According to ML-DFT-r2SCAN, MoCo2 (space group Cmcm) has an E_coh of 4.9 eV/atom.
According to ML-r²SCAN+rVV10, RbAlSbH (space group R3m) has an E_coh of 2.9 eV/atom.
At the ML-r²SCAN+rVV10 level, Yb2ZrMn4Zn2 (space group I-4) shows an E_coh of 3.2 eV/atom.
According to ML-DFT-r2SCAN, Pt6CuBi2 (space group P42/mnm) has an E_coh of 4.8 eV/atom.
According to ML-DFT-r2SCAN, Ca2Au7Cd12 (space group P-6) has an E_coh of 2.3 eV/atom.
According to ML-DFT-r2SCAN, AuOCl (space group P4/nmm) has an E_coh of 2.8 eV/atom.
At the ML-r²SCAN+rVV10 level, P4SeS (space group Pmmm) shows an E_coh of 3.4 eV/atom.
According to ML-r²SCAN+rVV10, C40H28RuN2O6 (space group P-1) has an E_coh of 5.4 eV/atom.
According to ML-DFT-r2SCAN, La6Au3Ti (space group P21/m) has an E_coh of 4.4 eV/atom.
According to ML-DFT-r2SCAN, WRuPt (space group Pnma) has an E_coh of 6.8 eV/atom.
At the ML-DFT-r2SCAN level, La3MgRhTi2Zn2 (space group Amm2) shows an E_coh of 3.8 eV/atom.
According to ML-r²SCAN+rVV10, NaHfO2F (space group P4/mmm) has an E_coh of 6.3 eV/atom.
According to ML-r²SCAN+rVV10, Ca8SbPbSe6 (space group P-6m2) has an E_coh of 4.4 eV/atom.
At the ML-DFT-r2SCAN level, YAg2Ge2 (space group C2) shows an E_coh of 3.9 eV/atom.
According to ML-r²SCAN+rVV10, Y3Nb2GaSe6 (space group P2/m) has an E_coh of 5.3 eV/atom.
At the ML-r²SCAN+rVV10 level, GaBHF (space group P-3m1) shows an E_coh of 4.0 eV/atom.
At the ML-r²SCAN+rVV10 level, La2MgZn2 (space group P-3m1) shows an E_coh of 2.9 eV/atom.
According to ML-DFT-r2SCAN, ZrHg6 (space group P4/mmm) has an E_coh of 1.7 eV/atom.
According to ML-DFT-r2SCAN, Ca6Sn2P (space group Fm-3m) has an E_coh of 3.3 eV/atom.
According to ML-DFT-r2SCAN, Mg3Ru2Ga3 (space group C2/m) has an E_coh of 3.5 eV/atom.
According to ML-r²SCAN+rVV10, Rb2AgAsS4 (space group P-1) has an E_coh of 3.3 eV/atom.
According to ML-DFT-r2SCAN, Ca4Fe4SiB7 (space group P-31m) has an E_coh of 5.0 eV/atom.
At the ML-DFT-r2SCAN level, Er10Ni2AgPd2Au (space group P-3m1) shows an E_coh of 4.6 eV/atom.
According to ML-DFT-r2SCAN, WRh2Ni (space group Ama2) has an E_coh of 6.1 eV/atom.